formula; space group; system; theory; remark; change of net moment [μB]
C1 Cu3 Ga1; Pm-3m; neutral Cu vacancy, at the Cu-rich extreme; ML-r²SCAN; -; -0.01
Cu1 Nd1 Sb2; P4/nmm; neutral Nd vacancy, at the Nd-rich extreme; ML-r²SCAN; 4f moments left out; 0.00
Bi1 O6 Ra2 Ta1; C2/m; neutral Ra vacancy, at the Ra-rich extreme; ML-r²SCAN; -; 0.01
GaZr7N8; Fm-3m; neutral N vacancy, N-rich; ML-r²SCAN; -; 0.00
Al2 N1 Ta3; P4_132; neutral N vacancy, at the N-rich extreme; ML-r²SCAN; -; 0.00
Cu1 Ge1 N3; R-3; neutral N vacancy, at the N-rich extreme; ML-r²SCAN; -; 0.83
PbVO3; P21/m; neutral V vacancy, V-rich; ML-r²SCAN+U; -; 0.47
SrV3O8; P21/m; neutral O vacancy, O-rich; ML-r²SCAN+U; -; 2.03